The (21$\bar{3}$4) face of Ca$_4$Ga$_2$As$_2$S$_3$ [No. 166] was studied in ML-r²SCAN, where its adsorption energy of CO by r2SCAN equals -0.57 eV.

The (31$\bar{2}$) face of TiTl$_2$ [No. 12] was studied in ML-RPBE, where its adsorption energy of H by RPBE equals -0.28 eV.

Within ML-RPBE, the (110) face of PtIn [No. 221] is found to have an adsorption energy of H by RPBE of -0.04 eV.

Within ML-RPBE, the (101) face of AgAu [No. 123] is found to have an adsorption energy of HCOO by RPBE of -0.22 eV.

Within ML-RPBE, the (100) face of Al$_5$Co$_{21}$B$_6$W$_3$C$_5$ [No. 10] is found to have an adsorption energy of CO by RPBE of -1.60 eV.

The (001) face of La$_2$Al$_6$Co$_{11}$Bi [No. 51] was studied in ML-r²SCAN, where its adsorption energy of F by r2SCAN equals -1.72 eV.

The (010) face of NaBiO$_2$ [No. 72] was studied in ML-RPBE, where its adsorption energy of H by RPBE equals 0.59 eV.

Within ML-r²SCAN, the (0001) face of Mg$_{32}$Zr$_4$BiN$_3$ [No. 164] is found to have an adsorption energy of CH3 by r2SCAN of 0.45 eV.

The (110) face of Cs$_2$HgSiSe$_4$ [No. 121] was studied in an ML model of the study of adsorption in HSE06 (starting from r2SCAN+rVV10's structures), where its adsorption energy of H by HSE06 equals 1.17 eV.

Within ML-BEEF-vdW, on RPBE's structures, the (001) surface of CaLa2Co2 [I4/mmm] is found to have an adsorption energy of H by BEEF-vdW of -0.52 eV.

The (100) face of PdSi$_5$ [No. 65] was studied in an ML model of the study of adsorption in HSE06+D4 (starting from r2SCAN's structures), where its adsorption energy of CO by HSE06+D4 equals -0.79 eV.

The (001) face of Al$_7$Se$_{10}$ [No. 5] was studied in ML-r²SCAN, where its adsorption energy of COOH by r2SCAN equals -0.94 eV.